Estimated by a model fitted to DFT

| crystal | functional | remark | result |
|---|---|---|---|
| I-42d CuInS2(101) on R3m MoS2(0001) | surrogate r²SCAN+rVV10 | - | ideal work of separation (W$_{sep}$) 0.26 J m⁻² |
| P42/mnm MoO2(101) on R-3c TeO3(0001) | surrogate r²SCAN+rVV10 | this method failed a lab check: work of separation | ideal work of separation (W$_{sep}$) 3.71 J m⁻² |
| Pm-3m TiRu(110) on I41/amd MoB(001) | surrogate r²SCAN+rVV10 | - | ideal work of separation (W$_{sep}$) 5.32 J m⁻² |
| IrO$_2$(100) on top of monoclinic MoO$_2$(010) | surrogate r²SCAN+rVV10 | - | ideal work of separation (W$_{sep}$) 1.17 J m⁻² |
| PrCd(110) on top of W$_5$Si$_3$(110) | surrogate r²SCAN+rVV10 | - | ideal work of separation (W$_{sep}$) 2.79 J m⁻² |
| NaAlF$_4$(010) on top of tetragonal ZrO$_2$(001) | surrogate r²SCAN+rVV10 | - | ideal work of separation (W$_{sep}$) 0.68 J m⁻² |
| P63/mmc Hf(0001) on I4/mmm In(110) | surrogate r²SCAN+rVV10 | - | ideal work of separation (W$_{sep}$) 2.63 J m⁻² |
| Ca$_3$SiO(001) on top of CdF$_2$(110) | surrogate r²SCAN+rVV10 | - | ideal work of separation (W$_{sep}$) 2.16 J m⁻² |
| CuPd(110) coating on rock salt-type VC(001) | surrogate r²SCAN+rVV10 | this method has passed no lab check, and failed one on pairs that react | separation work 2.68 J m⁻² |
| Ni$_3$Si(110) on top of Nb$_5$Se$_4$(110) | surrogate r²SCAN+rVV10 | - | ideal work of separation (W$_{sep}$) 2.61 J m⁻² |
| Pmmn Ag3Sn(001) on Pbam Ru5Si3(100) | surrogate r²SCAN+rVV10 | - | ideal work of separation (W$_{sep}$) 2.75 J m⁻² |
| Nb$_2$AlC(10-10) on top of Sc$_2$O$_2$S(0001) | surrogate r²SCAN+rVV10 | this method failed a lab check: work of separation | ideal work of separation (W$_{sep}$) 1.08 J m⁻² |
| PtIn$_2$(111) on top of HfN(100) | surrogate r²SCAN+rVV10 | - | ideal work of separation (W$_{sep}$) 1.54 J m⁻² |
| Y$_2$BiO$_2$(001) on top of Pt$_2$Si(100) | surrogate r²SCAN+rVV10 | - | ideal work of separation (W$_{sep}$) 3 J m⁻² |
| Pd(100) on top of MnPt(001) | surrogate r²SCAN+rVV10 | - | ideal work of separation (W$_{sep}$) 5.12 J m⁻² |
| Pt$_3$Sn(111) coating on TaN-terminated TaN(10−11) (tungsten carbide type) | surrogate r²SCAN+rVV10 | this method has passed no lab check, and failed one on pairs that react | separation work 2.84 J m⁻² |